Machine-learning estimates for real and hypothetical materials:

## Pb(111)/monolayer TiS3 contact
ML-r2SCAN+rVV10 with HSE06 band edges results
remark: this method failed a lab check
electron barrier: 0.2 eV

## TaTi2Cr10Mo3 [P2/c]
ML-r²SCAN results
plasma frequency: 3.2 eV

## KNdS2(10-14) (R-3m) covered by Ni3Ge(100) (Pm-3m)
ML-r2SCAN+rVV10 with HSE06 band edges results
remark: this method failed a lab check; 4f levels left out
electron barrier: 0.7 eV

## CaZnV2O7 [P21/c]
ML-r²SCAN results
static dielectric constant: 11

## SbIn3Se4 [Cc], Te on Sb's site
ML-r2SCAN+rVV10 with HSE06 band edges results
remark: further charges may be stable
transition level above valence band (+1/0): 1.0 eV

## PbTiO3/YxBi1−xScO3 (x = 0.5), strained to PbSnO3 (001)
an ML model of a dielectric-dependent hybrid+SOC results
remark: this method failed a lab check
hole barrier from the first layer into the second: 0.3 eV

## Fe2As contact on InP(100)
ML-r²SCAN results
interface energy: 1.3 J/m²

## Ti2Re3Al2 [I4/mmm]
ML-r²SCAN results
formation energy: -0.4 eV/atom

## NbGa3Pd2 [P4/mmm]
ML-r²SCAN results
bulk modulus: 153 GPa

## (211)-oriented MnAlGe surface [Imma]
ML-r²SCAN results
work function: 4.3 eV

## Cs3TeAuS3I7Br21 [P-1]
ML-r2SCAN+rVV10 results
hole mass: 3 m_e

## amorphous Mg57Y35C8 oxynitride with 18% N
ML-r2SCAN+rVV10 results
remark: a learned potential made the glass
formation energy: -2.8 eV/atom

## (111)-oriented Y2Si2O7 surface [C2/m]
ML-r2SCAN+rVV10 results
surface energy: 1.4 J/m2

## TiO2(CO2) [P-6]
ML-HSE06 results
predicted band gap: 3.9 eV

## LaThAsTe2 [P21/m]
ML-r2SCAN+rVV10 results
shear modulus: 19 GPa

## Ga7O3(VO4)5 [C2]
ML-r²SCAN results
static dielectric constant: 9

## Pr2Ni2Hg [Cmmm]
ML-r²SCAN results
bulk modulus: 72 GPa

## Sc3Si6N11 [P4bm]
ML-HSE06 results
electronic permittivity: 4.7

## SrCa2Be6P6 [P41212]
ML-HSE06 results
electronic permittivity: 8

## amorphous Ga7Si7S86
an ML model of a learned potential results
density: 2.0 g/cm³

## RbGdCu2F8 [I422]
ML-r²SCAN results
hole mass: 29 m_e

## Cd3(AsO4)2 [P21/c], N on O's site, in the growth that favours it most
ML-r2SCAN with HSE06 band edges results
remark: further charges may be stable
formation energy with Fermi level in mid gap: 3.6 eV

## CsTl3Br6 [P21/c]
ML-HSE06 results
predicted band gap: 2.2 eV

## SrV2Mo [Immm]
ML-r2SCAN+rVV10 results
shear modulus: 28 GPa